Machine-learning estimates, not calculations

Rh(111) with a Nb₂Se(100) overlayer / ML-r²SCAN+rVV10 / work of separation W_sep 3.38 J/m^2
TaNi₂(001) with an YGe(001) overlayer / ML-r²SCAN+rVV10 / work of separation W_sep 2.88 J/m^2
LiC(112) with a NbSe₂(0001) overlayer / ML-r²SCAN+rVV10 (remark: this method failed a lab check: work of separation) / work of separation W_sep 0.4 J/m^2
Pm-3n Mo3Ga(111) on Pnma PdGe(011) / ML-r²SCAN+rVV10 / work of separation W_sep 3.66 J/m^2
RbN₃(100) with a SrSn(001) overlayer / ML-r²SCAN+rVV10 (remark: this method failed a lab check: work of separation) / work of separation W_sep 0.62 J/m^2
LaAsTe(001) with a NdB₃O₆(101̄) overlayer / ML-r²SCAN+rVV10 / work of separation W_sep 0.7 J/m^2
SrH₂(100) with a ZnAs₂(100) overlayer / ML-r²SCAN+rVV10 / work of separation W_sep 0.88 J/m^2
TiRe(100) with a DyH₂(111) overlayer / ML-r²SCAN+rVV10 / work of separation W_sep 2.93 J/m^2
BeS(100) with a K₂PdCl₄(001) overlayer / ML-r²SCAN+rVV10 / work of separation W_sep 0.54 J/m^2
orthorhombic SrZrO₃(010) with a Be(0001) overlayer / ML-r²SCAN+rVV10 (remark: this method failed a lab check: work of separation) / work of separation W_sep 1.26 J/m^2
NdSe₂(100) with a RuO₂(100) overlayer / ML-r²SCAN+rVV10 (remark: this method failed a lab check: work of separation) / work of separation W_sep 1.11 J/m^2
orthorhombic CaSnO₃(010) with a Rh(100) overlayer / ML-r²SCAN+rVV10 (remark: this method failed a lab check: work of separation) / work of separation W_sep 2.32 J/m^2
IrSi(011) with a Pt₂Ge(101̄0) overlayer / ML-r²SCAN+rVV10 / work of separation W_sep 2.94 J/m^2
P4/nmm TaMoN(001) on P63/mmc Ti(10-11) / ML-r²SCAN+rVV10 / work of separation W_sep 3.35 J/m^2
Be(0001)/LaScO₃(010) interface / ML-r²SCAN+rVV10 (remark: this method failed a lab check: a work of adhesion's change between two substrates) / work of separation W_sep 0.94 J/m^2
Pt₃Ge₂(001) with a LaGa₂(0001) overlayer / ML-r²SCAN+rVV10 / work of separation W_sep 2.77 J/m^2